Estimates for ideal, clean interfaces

{"formula": "Sr(10-10) [P6_3/mmc]/Pb(100) [Fm-3m] interface", "xc": "estimated r2SCAN+rVV10", "separation work [J/m2]": 1.22}
{"formula": "Ag(111) [Fm-3m]/Ag3Sn(001) [Pmmn] interface", "xc": "estimated r2SCAN+rVV10", "separation work [J/m2]": 1.98}
{"formula": "Ti3AlC(100) [Pm-3m]/Cu15Si4(100) [I-43d] interface", "xc": "estimated r2SCAN+rVV10", "separation work [J/m2]": 3.16}
{"formula": "YSi(010) [Cmcm]/Ni5Ge3(100) [C2] interface", "xc": "estimated r2SCAN+rVV10", "separation work [J/m2]": 3.09}
{"formula": "NbN(10-10) [P-6m2]/FeSi(110) [P2_13] interface", "xc": "estimated r2SCAN+rVV10", "remark": "this method failed a lab check: work of separation", "separation work [J/m2]": 2.01}
{"formula": "Hf3Te2(001) [I4/mmm]/MoSi2(101) [I4/mmm] interface", "xc": "estimated r2SCAN+rVV10", "separation work [J/m2]": 0.52}
{"formula": "PtSi(100) [Pnma]/LaPb3(111) [Pm-3m] interface", "xc": "estimated r2SCAN+rVV10", "separation work [J/m2]": 2.02}
{"formula": "HoRh(111) [Pm-3m]/RuAl(110) [Pm-3m] interface", "xc": "estimated r2SCAN+rVV10", "separation work [J/m2]": 3.52}
{"formula": "TiC(100) [Fm-3m]/BaNb7O9(001) [P4/mmm] interface", "xc": "estimated r2SCAN+rVV10", "separation work [J/m2]": 2.36}
{"formula": "Be(10-11) [P6_3/mmc]/SrMg(110) [Pm-3m] interface", "xc": "estimated r2SCAN+rVV10", "separation work [J/m2]": 1.89}
{"formula": "R32 Ni3S2(10-11) on Fm-3m CoSi2(110)", "xc": "estimated r2SCAN+rVV10", "separation work [J/m2]": 1.95}
{"formula": "TaTe2(20-1) [C2/m]/TbNiSb(110) [F-43m] interface", "xc": "estimated r2SCAN+rVV10", "remark": "this method failed a lab check: work of separation", "separation work [J/m2]": 1}